These calculated values have been blurred a little, so none is exact

monoclinic HfO2, Sr on Hf's site next to Ti on Hf's site | approximate HSE06 (remark: the host may rearrange around Sr_Hf–Ti_Hf(0)) | transition level above valence band (0/-2) 1.88 eV
wurtzite GaN in P63mc, vacancy left by a missing Ga atom as a nearest neighbour of the H_i defect | approximate HSE06 | transition level for +1/0 relative to the VBM 0.82 eV
c-Si, one Se atom in place of a host Si atom paired with the Se_Si substitutional defect at nearest-neighbour distance | approximate HSE06 | thermodynamic +1/0 level above the valence band 1.46 eV
Hf0.5Zr0.5O2 in hafnia's polar orthorhombic form, with Hf and Zr in alternate (001) planes, substitutional Sc on the Hf site paired with substitutional Si on the Hf site at nearest-neighbour distance | approximate HSE06 | energy of the 0/-1 transition above the valence band top 1.41 eV
cubic diamond (C), O substituting for C paired with Sn at a C site | approximate HSE06 | E(-1/-2) − E_VBM 4.41 eV
wurtzite AlN, nearest-neighbor pair of a silicon atom occupying an aluminum site and sulfur on the nitrogen site | approximate HSE06 | E(+2/+1) − E_VBM 4.51 eV
sapphire (Al2O3), C_Al-N_O pair | approximate HSE06 (remark: C_Al–N_O(-4) has rearranged away from the named sites; C_Al–N_O(-4) may not be converged; C_Al–N_O(-6) can rearrange into a lower defect; C_Al–N_O(-6) has rearranged away from the named sites; some electrons of C_Al–N_O(-6) may be the host's own; C_Al–N_O(-6) may not be converged; the host may rearrange around C_Al–N_O(-6); the host may rearrange around C_Al–N_O(-4)) | position of the -4/-6 level above the VBM 7.67 eV
α-quartz SiO2, complex of C at a Si site and a Sn atom occupying a Si site | approximate HSE06 (remark: the host may rearrange around C_Si–Sn_Si(-1)) | energy of the 0/-1 transition above the valence band top 6.22 eV
h-BN in P63/mmc, first-neighbour pair formed by B at a site normally held by N and an interstitial H atom | approximate HSE06 | energy of the +1/0 transition above the valence band top 1.31 eV